Estimated by a model fitted to DFT

At the ML-estimated r2SCAN+rVV10 level, a tetragonal Ta4N5 (100)/cubic Ir (110) stack shows a work of interfacial separation of 3.97 J/m².
According to ML-estimated r2SCAN+rVV10, Fm-3m Cu(111) on Pm-3m LaCd(100) has a work of interfacial separation of 2.55 J/m².
According to ML-estimated r2SCAN+rVV10, a tetragonal Ba2Nb5O9 (001)/orthorhombic V3B4 (110) stack has a work of interfacial separation of 1.91 J/m².
According to ML-estimated r2SCAN+rVV10, a cubic SrTiO3 (110)/orthorhombic CaTiO3 (001) stack has a work of interfacial separation of 2.75 J/m².
At the ML-estimated r2SCAN+rVV10 level, a rutile RuO2 (100)/tetragonal FeNi (101) stack shows a work of interfacial separation of 3.73 J/m².
According to ML-estimated r2SCAN+rVV10, P4/mmm FePt(001) on Pm-3m NbRh3(100) has a work of interfacial separation of 6.27 J/m².
At the ML-estimated r2SCAN+rVV10 level, a trigonal Co2AlSi2 (0001)/bcc Cs (110) stack shows a work of interfacial separation of 1.1 J/m².
According to ML-estimated r2SCAN+rVV10, an orthorhombic ZrPtGe (100)/cubic TaN (100) stack has a work of interfacial separation of 2.72 J/m².
According to ML-estimated r2SCAN+rVV10, a hexagonal SrAg5 (0001)/cubic Ir (111) stack has a work of interfacial separation of 3.16 J/m².
According to ML-estimated r2SCAN+rVV10, a pyrite-type RuTe2 (100)/rock-salt MgO (100) stack has a work of interfacial separation of 0.41 J/m².
According to ML-estimated r2SCAN+rVV10, a cubic ScSb (100)/tetragonal TeO2 (101) stack (remark: this method failed a lab check: work of separation) has a work of interfacial separation of 1.13 J/m².
At the ML-estimated r2SCAN+rVV10 level, a B2 PrMg (111)/tetragonal Mo5Si3 (101) stack shows a work of interfacial separation of 3.03 J/m².
At the ML-estimated r2SCAN+rVV10 level, a hexagonal Co (10-10)/trigonal CaO2H2 (0001) stack (remark: this method failed a lab check: work of separation) shows a work of interfacial separation of 0.4 J/m².
At the ML-estimated r2SCAN+rVV10 level, Al(111) on W5Si3(101) (W5Si3 structure) (remark: this method has passed no lab check, and failed one on pairs that react) shows a work of separation (WoS) of 3.3 J/m².
At the ML-estimated r2SCAN+rVV10 level, a trigonal SrGeTeO6 (0001)/tetragonal BaAu2O4 (110) stack shows a work of interfacial separation of 1.03 J/m².
According to ML-estimated r2SCAN+rVV10, a hcp Os (0001)/cubic Ge (111) stack (remark: this method failed a lab check: work of separation) has a work of interfacial separation of 2.93 J/m².
At the ML-estimated r2SCAN+rVV10 level, a tetragonal MoO2 (100)/cubic Cu3Au (110) stack shows a work of interfacial separation of 1.29 J/m².
According to ML-estimated r2SCAN+rVV10, P-62m Pd2Si(10-10) on I4/mcm CoSn2(100) has a work of interfacial separation of 2.26 J/m².
At the ML-estimated r2SCAN+rVV10 level, a L10 MnPt (001)/β-YSF (0001) stack (remark: this method failed a lab check: work of separation) shows a work of interfacial separation of 0.79 J/m².
At the ML-estimated r2SCAN+rVV10 level, a cubic Fe (110)/orthorhombic Ag3Sn (100) stack shows a work of interfacial separation of 2.78 J/m².
According to ML-estimated r2SCAN+rVV10, I4/mmm Gd2BiO2(001) on Im-3m Li(110) has a work of interfacial separation of 1.76 J/m².
At the ML-estimated r2SCAN+rVV10 level, P-31m SrSb2O6(11-20) on P-3m1 SrZn2P2(0001) shows a work of interfacial separation of 0.87 J/m².
According to ML-estimated r2SCAN+rVV10, a cubic MgAu (110)/tetragonal V5Si3 (110) stack has a work of interfacial separation of 2.79 J/m².
According to ML-estimated r2SCAN+rVV10, F-43m ScAuSn(110) on Fd-3m MgAl2O4(110) has a work of interfacial separation of 1.25 J/m².
According to ML-estimated r2SCAN+rVV10, a hexagonal YCu5 (11-21)/cubic ZrMo2 (111) stack has a work of interfacial separation of 3.82 J/m².
According to ML-estimated r2SCAN+rVV10, a tetragonal LaCuOS (001)/rhombohedral YOF (01-12) stack has a work of interfacial separation of 0.78 J/m².
At the ML-estimated r2SCAN+rVV10 level, I-42d AgInTe2(110) on Pm-3m K3AuO(110) shows a work of interfacial separation of 0.6 J/m².
According to ML-estimated r2SCAN+rVV10, a tetragonal Hf5Te4 (100)/half-Heusler ZrCoBi (110) stack (remark: this method failed a lab check: work of separation) has a work of interfacial separation of 1.62 J/m².
At the ML-estimated r2SCAN+rVV10 level, a D0a TaNi3 (001)/tetragonal TeO2 (101) stack (remark: this method failed a lab check: work of separation) shows a work of interfacial separation of 1.75 J/m².
According to ML-estimated r2SCAN+rVV10, a layered LiNbO2 (0001)/rhombohedral InF3 (01-12) stack has a work of interfacial separation of 1.09 J/m².
According to ML-estimated r2SCAN+rVV10, an orthorhombic Bi2O2S (110)/hexagonal WSe2 (0001) stack has a work of interfacial separation of 0.3 J/m².
At the ML-estimated r2SCAN+rVV10 level, Fm-3m Al(111) on I41/a BaMoO4(101) (remark: this method failed a lab check: work of separation) shows a work of interfacial separation of 0.62 J/m².